Surrogate-model predictions for materials that may not exist:

Compound & Functional & Remark & Interfacial work of separation [J/m2] \\
\hline
interface between Os(0001) and fluorite-structured CaF2(111) & ML-r²SCAN+rVV10 & this method failed a lab check & 0.53 \\
interface between Mg(0001) and monoclinic tungsten trioxide-structured WO3(010) & ML-r²SCAN+rVV10 & this method failed a lab check & 2.16 \\
interface between Ga(010) and V-terminated cubic perovskite-structured SrVO3(001) & ML-r²SCAN+rVV10 & this method failed a lab check & 1.00 \\
interface between Rh(001) and Ca-terminated orthorhombic perovskite-structured CaTiO3(010) & ML-r²SCAN+rVV10 & this method failed a lab check & 1.36 \\